Estimates for ideal, clean interfaces

ML-predicted r2SCAN+rVV10 run on film of Ti3Ge (101) on monoclinic MoO2 (100) finished: work per unit area to separate the interface into two free surfaces = 3.29 J/m^2
ML-predicted r2SCAN+rVV10 run on film of HfN (100) on Ba2PbO4 (001) (remark: this method failed a lab check: work of separation) finished: work per unit area to separate the interface into two free surfaces = 3.19 J/m^2
ML-predicted r2SCAN+rVV10 run on film of bcc W (100) on Tc (0001) finished: work per unit area to separate the interface into two free surfaces = 5.65 J/m^2
ML-predicted r2SCAN+rVV10 run on film of Na (110) on Fe3Al2Si4 (010) finished: work per unit area to separate the interface into two free surfaces = 1.44 J/m^2